ML estimates.

ML-r2SCAN+rVV10 run on AlGeAsSe (space group P3m1), T/K = 300 finished: lattice contribution to the thermal conductivity with 100 nm grains = 10 W/m-K
ML-r2SCAN shifted to the HSE06 gap run on K2AgAlO3 (space group P2/m) finished: predicted E_onset − Eg = 0.45 eV
ML-r2SCAN+rVV10 and r2SCAN run on TiFe2H3Cl3O3 (space group P63mc) finished: e⁻ polaron eff. mass = 10 m_0
ML-r²SCAN run on Na2MnSn2S6 (space group C2/m), at 300 K finished: phonon frequency at which cumulative κ_lat reaches 90% of the total = 137 cm^-1